The following values are all machine-learning estimates of the named functional's results, rather than calculations or measurements. Some random noise has been added.

Evaluating the cluster binding energy (isolated neutral vacancy and dopants minus the neutral cluster) for the vacancy-centred Al2In2V cluster in germanium with ML-HSE06 gives 2.91 eV.
Using ML-r2SCAN, we find that the work of adhesion (energy per area to part the interface into relaxed surfaces, leaving the impurity where the energy is lower) for TiO2(110) (rutile structure) coated with Ru(0001), with 2.6e14 atoms/cm² of S at the boundary (remark: not checked against measurements) is about 0.01 J/m2.
Entry for the Ti interstitial and one W atom in an interstitial position on neighbouring sites in hexagonal La2O3 (remark: all defects neutral): ML-HSE06 defect-defect binding energy = about 1.39 eV.
For a single Hf interstitial in the interfacial region of Ni3Ge/Si(110) (remark: an idealized interface), the interface segregation energy (lowest-energy interface site minus semiconductor bulk site) at the ML-r2SCAN level of theory is -3.46 eV.
At the ML-HSE06 level, the pairwise binding energy for the first-neighbour pair formed by Au at an interstitial site and the Bi_Si substitutional defect in Si (remark: all defects neutral) is about 0.7 eV.
For the nearest-neighbour configuration of Cr at a site normally held by Mo and a single Co atom replacing Mo in monolayer MoSe2 (remark: all defects neutral), the ML-HSE06 defect-defect binding energy is about 1.0 eV.
Note on a defect pair in CdTe with La substituting for Cd next to an interstitial Al atom: pairing energy (isolated neutral defects minus neutral pair, positive if bound) with ML-HSE06 is 1.1 eV.
